Estimates for ideal, clean interfaces

1. orthorhombic Ag2O3(010) covered by hexagonal GaN(11-20): ML-estimated r²SCAN+rVV10 work of separation 2.71 J/m²
2. cubic K2PdCl6(111) covered by hexagonal Sm(0001): ML-estimated r²SCAN+rVV10 (remark: this method failed a lab check: work of separation) work of separation 2.64 J/m²
3. tetragonal TiAl(101) covered by hexagonal close-packed Lu(10-10): ML-estimated r²SCAN+rVV10 work of separation 2.93 J/m²
4. half-Heusler YPtSb(110) covered by orthorhombic Ca2SnO4(101): ML-estimated r²SCAN+rVV10 work of separation 1.5 J/m²
5. Cr(110)/β-gallia-type Ga2O3(100) stack: ML-estimated r²SCAN+rVV10 (remark: this method failed a lab check: a work of adhesion's change between two substrates) work of separation 1.43 J/m²
6. Al(001)/LiAlO2(100) stack: ML-estimated r²SCAN+rVV10 (remark: this method failed a lab check: a work of adhesion's change between two substrates) work of separation 0.37 J/m²
7. antifluorite K2S(111) covered by orthorhombic InGaN2(100) [wurtzite (11-20)]: ML-estimated r²SCAN+rVV10 work of separation 0.57 J/m²
8. cubic Co2MnGa(110) covered by hexagonal MoN(10-10): ML-estimated r²SCAN+rVV10 work of separation 3.62 J/m²